{"compound": "Sr2AlSiBO7", "space_group": "P21, monoclinic", "method": "ML-DFT (r2SCAN)", "formation energy from the elements [eV/atom]": -3.18}
{"compound": "amorphous Nb0.6Ti0.4O2.3 gate dielectric on GaN", "method": "ML-r2SCAN with hybrid band edges", "remark": "a learned potential made the glass; this method failed a lab check", "electron injection barrier [eV]": 0.73}
{"compound": "a-GaGeTe (atomic ratio Ga:Ge:Te = 19:25:56)", "method": "an ML model of a learned potential", "mass density ρm [g/cc]": 5.22}
{"compound": "Zr30In4BCBi18(10-10) surface", "space_group": "P31m, trigonal", "method": "ML-DFT (r2SCAN)", "E_vac − EF [eV]": 3.99}
{"compound": "ZrOsGa", "space_group": "F-43m", "system": "Ga and Zr on each other's sites, charge: 0", "method": "ML-DFT (r2SCAN)", "formation energy of a pair of neighbouring anti-site defects [eV]": 0.88}
{"compound": "LaIn0.5Al0.5O3/Sr0.5Ca0.5Sn0.25Ti0.75O3 heterojunction, pseudomorphic on BaSn0.5Ti0.5O3(001)", "method": "an ML model of a dielectric-dependent hybrid + spin-orbit coupling", "remark": "this method failed a lab check", "valence band discontinuity ΔEv (positive if higher in the first layer) [eV]": -0.06}
{"compound": "Rh4GeCo5", "space_group": "P4/mmm, tetragonal", "method": "ML-DFT (r2SCAN)", "Drude plasma energy ħΩ_p [eV]": 5.00}
{"compound": "TiAl2 on GaSb(110)", "method": "ML-DFT (r2SCAN)", "interfacial energy [J/m2]": 1.10}